# Learned estimates of DFT results for known or invented materials (not simulated directly)

amorphous silicon magnesium scandium oxynitride (Si0.83Mg0.1Sc0.07O1.548N0.211) by an ML model of a learned potential → mass density (ρ) 2.47 g/cm³
Mg14ZnFeO16 in P4/mmm, No. 123, Li at the Zn position (LiZn) by ML-hybrid DFT (HSE06) (remark: further charges may be stable) → charge-state transition level (0/-) referenced to the VBM 0.57 eV
amorphous Si79Sr13Sc8 oxide by ML-DFT (r2SCAN) (remark: a learned potential made the glass) → predicted band gap including tail states 4.46 eV
amorphous Si0.44Hf0.29Zn0.27O1.73 by ML-DFT (r2SCAN) (remark: a learned potential made the glass) → static relative permittivity εr 9.5
AgIn in Pm-3m, In and Ag on each other's sites, charge: 0 by ML-DFT (r2SCAN) → site-exchange energy for two neighboring atoms 0.47 eV
SrAgSb in P-6m2, No. 187, (0001) facet by ML-DFT (r2SCAN) → work function Φ 1.59 eV
V3ZnC in Cmcm, No. 63, (001) facet by an ML model of the study of adsorption in HSE06 (starting from r²SCAN's structures) → E_ads(Cl) from HSE06 -2.67 eV
ScTi3Al5PdRu4 in P4mm, No. 99 by ML-DFT (r2SCAN) → predicted electronic band gap 0.00 eV